At the ML-r2SCAN+U level, a neutral Co-site vacancy (V(Co)) in Zn2CoTeO6 in C2/c (Co-rich) shows a defect formation enthalpy ΔHf of 4.41 eV.

At the ML-RPBE level, a Fe3Ga4(2 0 -1) slab in C2/m shows an E_vac − EF of 4.22 eV.